ML-r2SCAN+rVV10 with HSE06 band edges predicts that Sb at the Te position (Sb$_{Te}$) in BaCa$_5$Te$_6$ (C2/m) (under the most favorable growth conditions for the defect) (remark: further charges may be stable) has a formation energy with Fermi level in mid gap of 0.7 eV.
ML-r2SCAN with HSE06 band edges gives a Sb vacancy defect (Vac$_{Sb}$) in LaSb$_5$O$_{12}$ (R$\bar{3}$m) (under the most favorable growth conditions for the defect) (remark: further charges may be stable) a formation energy with Fermi level in mid gap of 4.9 eV.
ML-r2SCAN with HSE06 band edges predicts that a Na-on-Ga antisite (Na$_{Ga}$) in Na$_2$Ga$_3$TeSe$_3$S (P1) (under the most favorable growth conditions for the defect) (remark: further charges may be stable) has a formation energy with Fermi level in mid gap of 1.7 eV.
an ML model of the study of a defect (r2SCAN, against HSE06's band edges) gives As at an interstitial site (As$_{i}$) in Zn$_2$PtO$_4$ (Imma) (remark: further charges may be stable) a defect's formation energy in mid-gap, under the growth that favours it of 4.9 eV.
ML-r2SCAN with HSE06 band edges gives N at the O position (N$_{O}$) in Lu(SeO$_3$)F (P2$_1$/m) (under the most favorable growth conditions for the defect) (remark: further charges may be stable) a formation energy with Fermi level in mid gap of 4.0 eV.
ML-r2SCAN with HSE06 band edges predicts that O on F's site in Sr2AuO2F (R-3m) (in the growth that favours it most) (remark: further charges may be stable) has a formation energy with Fermi level in mid gap of 0.4 eV.
ML-r2SCAN+rVV10 with HSE06 band edges gives Br at the S position (Br$_{S}$) in SiSeS (P2$_1$/c) (under the most favorable growth conditions for the defect) (remark: further charges may be stable) a formation energy with Fermi level in mid gap of 1.5 eV.
ML-r2SCAN+rVV10 with HSE06 band edges gives the Sb self-interstitial (Sb$_{i}$) in BaCd$_2$Sb$_2$ (P$\bar{3}$m1) (under the most favorable growth conditions for the defect) (remark: further charges may be stable) a formation energy with Fermi level in mid gap of 2.3 eV.
an ML model of the study of a defect (r2SCAN+rVV10, against HSE06's band edges) predicts that O at the Se position (O$_{Se}$) in Mg$_2$TeSe (R3m) (remark: further charges may be stable) has a defect's formation energy in mid-gap, under the growth that favours it of 1.7 eV.
ML-r2SCAN with HSE06 band edges predicts that Si on B's site in Tm3B5O12 (Pmna) (in the growth that favours it most) (remark: further charges may be stable) has a formation energy with Fermi level in mid gap of 0.1 eV.
ML-r2SCAN with HSE06 band edges gives Cl at the O position (Cl$_{O}$) in WCrO$_6$ (Amm2) (under the most favorable growth conditions for the defect) (remark: further charges may be stable) a formation energy with Fermi level in mid gap of 0.8 eV.
ML-r2SCAN with HSE06 band edges gives a Cu vacancy defect (Vac$_{Cu}$) in TlCu$_2$O$_4$ (C2/c) (under the most favorable growth conditions for the defect) (remark: further charges may be stable) a formation energy with Fermi level in mid gap of 2.8 eV.
ML-r2SCAN+rVV10 with HSE06 band edges predicts that Sn at the Sb position (Sn$_{Sb}$) in Ag$_3$SbS$_4$ (Pmn2$_1$) (under the most favorable growth conditions for the defect) (remark: further charges may be stable) has a formation energy with Fermi level in mid gap of 0.4 eV.
ML-r2SCAN+rVV10 with HSE06 band edges predicts that Cl at the Se position (Cl$_{Se}$) in Cd$_3$BeSe$_4$ (P$\bar{4}$3m) (under the most favorable growth conditions for the defect) (remark: further charges may be stable) has a formation energy with Fermi level in mid gap of 0.1 eV.
ML-r2SCAN with HSE06 band edges predicts that a Sb-on-Mg antisite (Sb$_{Mg}$) in Mg$_3$Sb$_2$Se$_6$ (C2/m) (under the most favorable growth conditions for the defect) (remark: further charges may be stable) has a formation energy with Fermi level in mid gap of 0.3 eV.
an ML model of the study of a defect (r2SCAN+rVV10, against HSE06's band edges, with one trapped carrier's self-interaction removed) gives Te at the As position (Te$_{As}$) in Ba$_3$TaAs$_3$O (Pnma) (remark: further charges may be stable) a defect's formation energy in mid-gap, under the growth that favours it of 0.8 eV.
an ML model of the study of a defect (r2SCAN, against HSE06's band edges) gives Cl at an interstitial site (Cl$_{i}$) in TlCr$_3$Se$_5$ (C2/m) (remark: further charges may be stable) a defect's formation energy in mid-gap, under the growth that favours it of 2.3 eV.
ML-r2SCAN+rVV10 with HSE06 band edges gives a Cu vacancy defect (Vac$_{Cu}$) in CsCuSe$_2$ (P2$_1$/c) (under the most favorable growth conditions for the defect) (remark: further charges may be stable) a formation energy with Fermi level in mid gap of 0.3 eV.
an ML model of the study of a defect (r2SCAN+rVV10, against HSE06's band edges) predicts that O at the As position (O$_{As}$) in Bi$_4$As$_2$S$_3$ (P$\bar{3}$m1) (remark: further charges may be stable) has a defect's formation energy in mid-gap, under the growth that favours it of 0.7 eV.
ML-r2SCAN with HSE06 band edges predicts that Pd at the Zr position (Pd$_{Zr}$) in ZrTiO$_4$ (zirconium titanate) (P2/c) (under the most favorable growth conditions for the defect) (remark: further charges may be stable) has a formation energy with Fermi level in mid gap of 1.9 eV.
ML-r2SCAN+rVV10 with HSE06 band edges predicts that P on N's site in N (P3121) (in the growth that favours it most) (remark: further charges may be stable) has a formation energy with Fermi level in mid gap of 2.9 eV.
ML-r2SCAN+rVV10 with HSE06 band edges gives Te vacancy in YPSe3Te (P-1) (in the growth that favours it most) (remark: further charges may be stable) a formation energy with Fermi level in mid gap of 1.0 eV.
an ML model of the study of a defect (r2SCAN, against HSE06's band edges) gives Ni on Be's site in K6LiBe2AlPd3S7 (Pca21) (remark: further charges may be stable) a defect's formation energy in mid-gap, under the growth that favours it of 0.5 eV.
an ML model of the study of a defect (r2SCAN, against HSE06's band edges) predicts that B at an interstitial site (B$_{i}$) in Ca$_3$SiO$_5$ (tricalcium silicate) (P6$_3$mc) (remark: further charges may be stable) has a defect's formation energy in mid-gap, under the growth that favours it of 2.9 eV.
ML-r2SCAN with HSE06 band edges gives Sn at the In position (Sn$_{In}$) in LiCuIn$_2$Se$_4$ (I$\bar{4}$) (under the most favorable growth conditions for the defect) (remark: further charges may be stable) a formation energy with Fermi level in mid gap of 0.2 eV.
an ML model of the study of a defect (r2SCAN, against HSE06's band edges) predicts that F at the S position (F$_{S}$) in Mg$_2$GeS$_4$ (Pnma) (remark: further charges may be stable) has a defect's formation energy in mid-gap, under the growth that favours it of 1.5 eV.
ML-r2SCAN with HSE06 band edges predicts that Sc at the Al position (Sc$_{Al}$) in Al$_4$C$_2$SeS (I$\bar{4}$) (under the most favorable growth conditions for the defect) (remark: further charges may be stable) has a formation energy with Fermi level in mid gap of 2.4 eV.
ML-r2SCAN+rVV10 with HSE06 band edges gives a Cu-on-S antisite (Cu$_{S}$) in Cu$_2$B$_2$Se$_3$S (C2) (under the most favorable growth conditions for the defect) (remark: further charges may be stable) a formation energy with Fermi level in mid gap of 2.1 eV.
ML-r2SCAN with HSE06 band edges gives F at the O position (F$_{O}$) in La$_5$O$_2$NSe$_4$ (C2/m) (under the most favorable growth conditions for the defect) (remark: further charges may be stable) a formation energy with Fermi level in mid gap of -0.8 eV.
ML-r2SCAN with HSE06 band edges predicts that Si at the S position (Si$_{S}$) in Zn$_3$Se$_2$S (Cc) (under the most favorable growth conditions for the defect) (remark: further charges may be stable) has a formation energy with Fermi level in mid gap of 2.8 eV.
ML-r2SCAN with HSE06 band edges predicts that B at the Si position (B$_{Si}$) in Hg$_2$SnSiP$_4$ (I$\bar{4}$) (under the most favorable growth conditions for the defect) (remark: further charges may be stable) has a formation energy with Fermi level in mid gap of 1.3 eV.
ML-r2SCAN with HSE06 band edges predicts that La at the Ba position (La$_{Ba}$) in BaGa$_4$O$_7$ (Pmn2$_1$) (under the most favorable growth conditions for the defect) (remark: further charges may be stable) has a formation energy with Fermi level in mid gap of -0.6 eV.